Estimates, from a fitted model

For each compound: ML-estimated volume per atom [Å³]; ML-estimated linear thermal expansion coefficient [ppm/°C]; ML-estimated elastic modulus [GPa]
Cu7Pb9Cl2O15: 16.4 12 59
Cs2BaN12: 19.0 30 23.0
Cd3Sb3S7: 24 15 41.7
Sr2LiScIn4O10: 13.0 12 144
SiNa6SO8: 12.6 24 66
TlCoO3: 10.8 9 154
Ba2KCuO5: 16.9 18 66
K6NiCl8 (space group Fm-3m, #225): 29 34 24.8
Cr7AgC5O2: 10.0 10 256
Cs4Hf3S14: 29 24 28.8
Ce0.6Sm0.4PtSi: 20 12 137
TiPH9Ta2F2O5: 9.9 16 50.0
B6Ca3Ge2O16: 10.0 9 156
In6Cr8O49: 16.7 18 28.9
AuTc2 (space group P6_3/mmc, #194): 15.3 7.9 270
Ho2Tc2IrO9: 11.9 6.9 201
Y7PrO12: 15.1 9 172
KLa4Si2S3O12: 15.4 12 107